Estimates for ideal, clean interfaces

LaSeF(0001) (P6₃/mmc) with a PdHg(110) (P4/mmm) overlayer was studied in estimated r2SCAN+rVV10 (remark: this method failed a lab check: work of separation), where its interfacial work of separation equals 0.95 J/m².

RuO₂(100) (P4₂/mnm) with a NbRh₃(110) (Pm-3m) overlayer was studied in estimated r2SCAN+rVV10, where its interfacial work of separation equals 3.52 J/m².

Within estimated r2SCAN+rVV10, PrScO₃(101) (Pnma) with a Ba₂MgWO₆(100) (Fm-3m) overlayer is found to have an interfacial work of separation of 2.38 J/m².

Within estimated r2SCAN+rVV10, TbAs(100) (Fm-3m) with a TiSi₂(010) (Fddd) overlayer is found to have an interfacial work of separation of 1.36 J/m².

P4/mmm FePt(001) on I4/mmm Sr3Ti2O7(001) was studied in estimated r2SCAN+rVV10 (remark: this method failed a lab check: work of separation), where its interfacial work of separation equals 0.75 J/m².

AlGaN₂(010) (Pmc2₁) [wurtzite (10-10)] with a TlI(010) (Cmcm) overlayer was studied in estimated r2SCAN+rVV10, where its interfacial work of separation equals 0.81 J/m².

Sm₂O₂S(01-11) (P-3m1) with a CuAl(10-1) (C2/m) overlayer was studied in estimated r2SCAN+rVV10 (remark: this method failed a lab check: work of separation), where its interfacial work of separation equals 1.2 J/m².

Within estimated r2SCAN+rVV10, a film of Zn(0001) on MoSi-terminated Mo₃Si(001) (remark: this method has passed no lab check, and failed one on pairs that react) is found to have an interfacial work of separation of 2.53 J/m².

Within estimated r2SCAN+rVV10, Pd₃S(111) (Cmcm) with a Li(100) (Im-3m) overlayer is found to have an interfacial work of separation of 2.65 J/m².

a film of Ta(110) on LaGaO₃(120) was studied in estimated r2SCAN+rVV10 (remark: this method failed a lab check: a work of adhesion's change between two substrates), where its interfacial work of separation equals 2.61 J/m².

Within estimated r2SCAN+rVV10, Ti₃B₄(001) (Immm) with a Cr(100) (Im-3m) overlayer is found to have an interfacial work of separation of 3.3 J/m².

NbAs₂(001) (C2/m) with a W₅Si₃(110) (I4/mcm) overlayer was studied in estimated r2SCAN+rVV10, where its interfacial work of separation equals 3.7 J/m².

NaYS₂(10-14) (R-3m) with a LaScO₃(100) (Pnma) overlayer was studied in estimated r2SCAN+rVV10, where its interfacial work of separation equals 1.04 J/m².

Within estimated r2SCAN+rVV10, R-3m PdCoO2(01-12) on Fm-3m Ni(100) is found to have an interfacial work of separation of 3.05 J/m².

Within estimated r2SCAN+rVV10, Pm-3m Ni3Si(110) on Ia-3 Mg3P2(110) (remark: this method failed a lab check: work of separation) is found to have an interfacial work of separation of 2.91 J/m².

SnSe(100) (Pnma) with a ScSb(100) (Fm-3m) overlayer was studied in estimated r2SCAN+rVV10 (remark: this method failed a lab check: work of separation), where its interfacial work of separation equals 0.43 J/m².

P4/mmm MnIr(110) on P-4m2 HgCdTe2(100) [zincblende (110)] was studied in estimated r2SCAN+rVV10 (remark: this method failed a lab check: work of separation), where its interfacial work of separation equals 1.91 J/m².

LuPd(100) (Pm-3m) with a NiAs(10-11) (P6₃/mmc) overlayer was studied in estimated r2SCAN+rVV10, where its interfacial work of separation equals 3.65 J/m².

a film of In(101) on W₅Si₃(101) was studied in estimated r2SCAN+rVV10 (remark: this method has passed no lab check, and failed one on pairs that react), where its interfacial work of separation equals 2.28 J/m².

CuZn(110) on Mo2N(100) (anti-anatase structure) was studied in estimated r2SCAN+rVV10 (remark: this method has passed no lab check, and failed one on pairs that react), where its interfacial work of separation equals 2.79 J/m².

ZrSe₃(001) (P2₁/m) with a LaPd₃(100) (Pm-3m) overlayer was studied in estimated r2SCAN+rVV10 (remark: this method failed a lab check: work of separation), where its interfacial work of separation equals 1.62 J/m².

CdCl₂(0001) (R-3m) with an YB₄(110) (P4/mbm) overlayer was studied in estimated r2SCAN+rVV10 (remark: this method failed a lab check: work of separation), where its interfacial work of separation equals 1.02 J/m².

Fm-3m Au(110) on Fm-3m Rh(100) was studied in estimated r2SCAN+rVV10, where its interfacial work of separation equals 3.3 J/m².

Within estimated r2SCAN+rVV10, Rh₂O₃(100) (Pbcn) with a CaF₂(110) (Fm-3m) overlayer is found to have an interfacial work of separation of 1.19 J/m².